Estimates, from a fitted model

# ML-estimated volume per atom [Å^3]
NiMgSc4 = 21
Gd6Br3O7F (space group Pnma) = 17.3
TbB2Br2 (space group P4/mbm) = 19.7
NdSb5O14 = 12.6
PtK2F4 = 17.7
LiBr0.86Cl0.14 = 20
In2Sb4Pb4S13 = 25
Ir8Sn3Ca11 = 23
KPOF4 = 15.1
Ba6Na3Hf6Fe6N17 = 15.5
MnSrH9 = 9.0
BiLi5O4 = 11.0
CaSi5Co = 16.3
FeCa2Cl6 = 25
Ce2B5H7V4O14 = 9.9
NiCaP2S7 (space group P-1) = 21
K0.95Ag0.05LiCaSi4O11 = 13.5
SrH2Br2O7 (space group C2/c) = 13.7
Tm3SbO7 = 12.8
Sn4Yb (space group C2/m) = 27
Sm2BaS5Pt = 23
TiRb2H2S3F4 = 18.6
Ni4HoSb = 14.5
CaSnPd = 22
Pd4SnSc = 16.3
Ni5Ge3Te = 14.2
Ga8Re3Hf5 = 16.8
BeCs4As2 = 42
PtBa2TeO6 = 14.5
Y3Li3H2O7 = 10.8
NdLiSe2 = 24
Cs4Te3Se15 = 34